Machine-learning estimates, not calculations

We ran surrogate HSE06 on a carbon atom occupying a gallium site paired with hafnium substituting for gallium in wurtzite GaN (remark: shallow levels aren't counted) and found that its thermodynamic +2/+1 level above the valence band is 2.68 eV.
We ran estimated HSE06 on the 1NN complex of a single K interstitial with a single Cl atom replacing O in alpha-Al2O3 [R-3c] (remark: shallow levels aren't counted) and found that its thermodynamic charge transition level (+2/0) from the valence band is 7.02 eV.
When aluminum on the hafnium site next to a Cu_Hf substitution in monoclinic HfO2 is calculated with surrogate HSE06 (remark: shallow levels aren't counted), the transition level above valence band (-2/-3) is 2.38 eV.
We ran ML-predicted HSE06 on the first-neighbour pair formed by the Al-on-Si substitution and Al on the Si sublattice in 4H-SiC [P63mc] and found that its binding energy (positive if they attract) (Al_Si(0) + Al_Si(0) → Al_Si–Al_Si(0)) is 0.23 eV.
When the first-neighbour pair formed by Sn on the Si sublattice and Ca on the Si sublattice in α-quartz SiO2 is calculated with ML-predicted HSE06, the binding energy for all-neutral constituents is 0.88 eV.
We ran surrogate HSE06 on vacancy-assisted P on N sites (with V_N) in the +3 charge state in Si3N4 [P63/m] (β-phase) and found that its migration energy is 3.93 eV.
When a complex of substitutional fluorine on the oxygen sublattice and interstitial copper in β-Ga2O3 is calculated with ML-estimated HSE06, the energy released by the reaction F_O(+1) + Cu_i(-1) → F_O–Cu_i(0) is 0.92 eV.